Output of a DFT surrogate (not calculations):

Ca3WO6(010) deposited on AcOCl(001), fit 2 by ML-r2SCAN+rVV10 with HSE06 band edges -> valence-band offset (Ca3WO6 minus AcOCl) -0.38 eV
P-43m Cu3VSe4(100) on R-3m Ba3Nb2O8(01-12) by ML-r2SCAN+rVV10 with HSE06 band edges -> valence-band offset (Cu3VSe4 minus Ba3Nb2O8) 2.51 eV
HfSe3(001) deposited on t-HfO2(001) by ML-r2SCAN+rVV10 with HSE06 band edges -> valence-band offset (HfSe3 minus HfO2) 2.89 eV
Rb2O(100) deposited on PbO(100) by ML-r2SCAN+rVV10 with HSE06 band edges -> valence-band offset (Rb2O minus PbO) 2.21 eV
Na2Te(110) deposited on monoclinic BiVO4(11-1), fit 2 by ML-r2SCAN+rVV10 with HSE06 band edges -> valence-band offset (Na2Te minus BiVO4) 1.73 eV
YCuS2(001) deposited on WS2(0001) by ML-r2SCAN+rVV10 with HSE06 band edges -> valence-band offset (YCuS2 minus WS2) -0.67 eV
MgWO4(010) deposited on La2TiO5(001) by ML-r2SCAN+rVV10 with HSE06 band edges -> valence-band offset (MgWO4 minus La2TiO5) -0.81 eV
NdOCl(001) deposited on SrMg2As2(10-11) by ML-r2SCAN+rVV10 with HSE06 band edges (remark: 4f levels left out) -> valence-band offset (NdOCl minus SrMg2As2) -4.27 eV
NbFeSb(110) deposited on SnO(001) by ML-r2SCAN+rVV10 with HSE06 band edges -> valence-band offset (NbFeSb minus SnO) -0.17 eV
BaGeF6(11-20) deposited on BeF2(10-10) by ML-r2SCAN+rVV10 with HSE06 band edges -> valence-band offset (BaGeF6 minus BeF2) 0.85 eV
P42/nmc HfO2(001) on Ia-3 In2O3(100), fit 2 by ML-r2SCAN+rVV10 with HSE06 band edges -> valence-band offset (HfO2 minus In2O3) -0.87 eV
AlN(11-20) deposited on La3TaO7(001) by ML-r2SCAN+rVV10 with HSE06 band edges -> valence-band offset (AlN minus La3TaO7) 0.60 eV